Estimates, from a fitted model

# ML-estimated formation enthalpy [eV/at.]; ML-estimated thermal conductivity λ [W m⁻¹ K⁻¹]; ML-estimated Young modulus [GPa]; ML-estimated Debye temperature θ_D [K]
NaZnSe | -0.91 1.7 48.3 241
GaH₃O₃ | -1.48 4.0 99 524
Ti₃Ge | -0.48 13 165 375
LiAl₁₁O₁₇ | -3.42 8 225 808
Pm-3m Zr3Sb | -0.61 9 126 217
EuIF | -3.08 1.4 43.6 179
CeTe2P4S6 | -0.58 1.4 29.0 198
Nb₀.₈Ti₀.₂C₀.₉₆₉ | -0.80 44 496 815